Q: What does ML-r2SCAN+rVV10 with HSE06 band edges give for an interstitial hydrogen atom (H_{i}) in Sr3Th2ZrP6 (strontium thorium zirconium phosphide) (C2/m) (growth conditions most conducive to defect formation) (remark: further charges may be stable)?
A: The formation energy with Fermi level at valence band top (charge -1) is 2.01 eV.

Task: estimate the ML-r2SCAN with HSE06 band edges result for interstitial H in ZnGa3ON3 (P1) (in the growth that favours it most) (remark: further charges may be stable).
Answer: formation energy with Fermi level at valence band top (charge -1) 4.97 eV

Task: estimate the ML-r2SCAN with HSE06 band edges result for nitrogen at the oxygen position (NO) in distrontium magnesium disilicate (C2/c) (growth conditions most conducive to defect formation) (remark: further charges may be stable).
Answer: formation energy with Fermi level at valence band top (charge -1) 4.62 eV

Task: estimate the ML-r2SCAN with HSE06 band edges result for lithium at the magnesium position (LiMg) in wurtzite-derived Mg2PN3 (growth conditions most conducive to defect formation) (remark: further charges may be stable).
Answer: formation energy with Fermi level at valence band top (charge -1) 2.38 eV

Task: estimate the ML-r2SCAN with HSE06 band edges result for aluminum at the copper position (AlCu) in Sr2Cu2O2SeS (P3m1) (growth conditions most conducive to defect formation) (remark: further charges may be stable).
Answer: formation energy with Fermi level at valence band top (charge -1) 6.45 eV

Q: What does ML-r2SCAN+rVV10 with HSE06 band edges give for phosphorus at the sulfur position (PS) in La3BiS6 (lanthanum bismuth sulfide) (Pmn21) (growth conditions most conducive to defect formation) (remark: further charges may be stable)?
A: The formation energy with Fermi level at valence band top (charge -1) is 2.33 eV.

Task: estimate the ML-r2SCAN with HSE06 band edges result for Sm on Zn's site in Zn4SeS3 (R3m) (in the growth that favours it most) (remark: further charges may be stable).
Answer: formation energy with Fermi level at valence band top (charge -1) 5.54 eV

Task: estimate the ML-r2SCAN with HSE06 band edges result for a lanthanum vacancy (VLa) in La3W4O16F (P-1) (growth conditions most conducive to defect formation) (remark: further charges may be stable).
Answer: formation energy with Fermi level at valence band top (charge -1) 7.19 eV

Q: What does ML-r2SCAN with HSE06 band edges give for an interstitial hydrogen atom (H_{i}) in BaCa(SiO3)2 (P21/m) (growth conditions most conducive to defect formation) (remark: further charges may be stable)?
A: The formation energy with Fermi level at valence band top (charge -1) is 6.20 eV.

Q: What does ML-r2SCAN with HSE06 band edges give for N vacancy in BaIn2GeN4 (I-42m) (in the growth that favours it most) (remark: further charges may be stable)?
A: The formation energy with Fermi level at valence band top (charge -1) is 3.59 eV.

Task: estimate the ML-r2SCAN with HSE06 band edges result for interstitial H in CuPt2S4 (P2/m) (in the growth that favours it most) (remark: further charges may be stable).
Answer: formation energy with Fermi level at valence band top (charge -1) 2.56 eV

Q: What does ML-r2SCAN with HSE06 band edges give for S vacancy in Zn3TeSeS (Cc) (in the growth that favours it most) (remark: further charges may be stable)?
A: The formation energy with Fermi level at valence band top (charge -1) is 3.93 eV.

Q: What does ML-r2SCAN+rVV10 with HSE06 band edges give for N on As's site in InAs (F-43m) (in the growth that favours it most) (remark: further charges may be stable)?
A: The formation energy with Fermi level at valence band top (charge -1) is 2.98 eV.

Q: What does ML-r2SCAN with HSE06 band edges give for Mg on In's site in In3AlN4 (P-43m) (in the growth that favours it most) (remark: further charges may be stable)?
A: The formation energy with Fermi level at valence band top (charge -1) is 2.07 eV.

Task: estimate the ML-r2SCAN with HSE06 band edges result for zirconium at the lanthanum position (ZrLa) in La4Si2O7Se3 (I41/amd) (growth conditions most conducive to defect formation) (remark: further charges may be stable).
Answer: formation energy with Fermi level at valence band top (charge -1) 4.83 eV

Q: What does ML-r2SCAN with HSE06 band edges give for Zr on Y's site in YAgSe2 (P212121) (in the growth that favours it most) (remark: further charges may be stable)?
A: The formation energy with Fermi level at valence band top (charge -1) is 3.16 eV.